crystal	symmetry	system	functional	result
Ba2AuP2	C2/m	(010) surface	ML-r2SCAN+rVV10	surface energy 0.83 J/m²
GaAs(100) contacted by MoNi3	-	-	ML-r2SCAN	interface energy 0.97 J/m²